# Values estimated by a neural network for known or invented materials (not first-principles results)

When H_i in triclinic Cl2 Nb1 Se2 [P-1, #2] is calculated with ML-DFT-HSE06 (remark: further charges may be stable), the (+/0) defect level above the top of the valence band is 0.40 eV.

When Bi_Sc in monoclinic Bi1 S3 Sc1 [P2_1/m, #11] is calculated with ML-r2SCAN+rVV10 with HSE06 band edges (remark: further charges may be stable), the (+/0) defect level above the top of the valence band is 0.09 eV.

When V_S in monoclinic Ag1 Ba1 La1 S3 [C2/m, #12] is calculated with ML-r2SCAN+rVV10 with HSE06 band edges (remark: further charges may be stable), the (+/0) defect level above the top of the valence band is 1.27 eV.

When V vacancy in FrCsV2Cu4S8 [P-1] is calculated with ML-DFT-HSE06 (remark: further charges may be stable), the (+/0) defect level above the top of the valence band is 0.43 eV.

When Sr_Ag in tetragonal Ag1 In3 P2 Se2 [P-4m2, #115] is calculated with ML-r2SCAN with HSE06 band edges (remark: further charges may be stable), the (+/0) defect level above the top of the valence band is 0.91 eV.

We ran ML-r2SCAN with HSE06 band edges on V_O in monoclinic Ba2 O7 Si2 Zn1 [C2/c, #15] (remark: further charges may be stable) and found that its (+/0) defect level above the top of the valence band is 2.48 eV.

We ran ML-DFT-HSE06 on vanadium on the bismuth site in monoclinic B3 Bi1 O6 [P2_1/c, #14] (remark: further charges may be stable) and found that its (+/0) defect level above the top of the valence band is 1.21 eV.

When V_F in triclinic F5 Rb1 Sb1 [P1, #1] is calculated with ML-DFT-HSE06 (remark: further charges may be stable), the (+/0) defect level above the top of the valence band is 2.88 eV.

We ran ML-r2SCAN+rVV10 with HSE06 band edges on F on Se's site in BaHgSe2 [Pmc21] (remark: further charges may be stable) and found that its (+/0) defect level above the top of the valence band is 1.23 eV.

When Sb on Ge's site in GeS2 [Fdd2] is calculated with ML-DFT-HSE06 (remark: further charges may be stable), the (+/0) defect level above the top of the valence band is 1.81 eV.

When F_O in β-BeO is calculated with ML-DFT-HSE06 (remark: further charges may be stable), the (+/0) defect level above the top of the valence band is 7.46 eV.

We ran ML-r2SCAN+rVV10 with HSE06 band edges on V_S in triclinic C26H32F2S2 [P-1, #2] (remark: further charges may be stable) and found that its (+/0) defect level above the top of the valence band is 0.16 eV.

When Te_Zn in rhombohedral S3 Te1 Zn4 [R3m, #160] is calculated with ML-r2SCAN+rVV10 with HSE06 band edges (remark: further charges may be stable), the (+/0) defect level above the top of the valence band is 0.05 eV.

When Sm on Mg's site in MgO [P63mc] is calculated with ML-DFT-HSE06 (remark: further charges may be stable; 4f levels left out), the (+/0) defect level above the top of the valence band is 5.36 eV.

We ran ML-r2SCAN+rVV10 with HSE06 band edges on Mg_Cu in monoclinic Cd1 Cu2 Ge1 Se2 Te2 [C2, #5] (remark: further charges may be stable) and found that its (+/0) defect level above the top of the valence band is 0.76 eV.

We ran ML-r2SCAN with HSE06 band edges on N_i in monoclinic La1 Mo1 N3 [C2/c, #15] (remark: further charges may be stable) and found that its (+/0) defect level above the top of the valence band is 1.57 eV.